Output of a DFT surrogate for possibly hypothetical materials (not first-principles results):

1. a-SiO2/a-HfO2 interface with Ba–In oxide interlayer (cation ratio 50:50): ML-DFT (r2SCAN) (remark: a learned potential made the glass; this method failed a lab check; the HfO2 is largely crystalline) change in threshold voltage -0.909 V
2. (101) Si3Ti13 surface in Pmm2, orthorhombic: ML-DFT (r2SCAN) E_vac − EF 3.78 eV
3. junction between Sn0.09375Ge0.90625 and GaAs grown on GaAs(001): ML-HSE06 with spin–orbit coupling (remark: this method failed a lab check) conduction-band edge of GaAs above that of Ge0.90625Sn0.09375 0.09 eV
4. MgGaO(PO4) in P21/c: ML-hybrid DFT (HSE06) optical dielectric constant 2.61
5. BaLa2O6Ti in P-1, triclinic: ML-r2SCAN+rVV10 predicted band-gap energy 3.90 eV
6. As4O11Sr in I-4, tetragonal: ML-DFT (r2SCAN) effective mass of electrons 0.52 m₀
7. Ga2Pt9Sn in P6/mmm: ML-DFT (r2SCAN) unscreened plasma frequency 3.33 eV
8. F12FeNa7 in R-3, rhombohedral: ML-r2SCAN+U formation enthalpy -2.66 eV per atom
9. I4/mcm Pt3Ge(112)/Fm-3m CaS(100): ML-r2SCAN+rVV10 with HSE06 band edges (remark: this method failed a lab check) electron injection barrier 1.45 eV
10. Rb2RuBr6 in C2/m, (11-1) surface, from the bulk band edges: ML-hybrid DFT (HSE06) E_vac − E_VBM 6.52 eV
11. junction between Zn0.5Cd0.5S0.8125Te0.1875 and Ge0.625Si0.375 grown on InP(001): ML-HSE06 with spin–orbit coupling (remark: this method failed a lab check) conduction-band edge of Si0.375Ge0.625 above that of Zn0.5Cd0.5S0.8125Te0.1875 -0.11 eV
12. C2H3O7PMo in P2_1/c, monoclinic: ML-hybrid DFT (HSE06) predicted band-gap energy 3.37 eV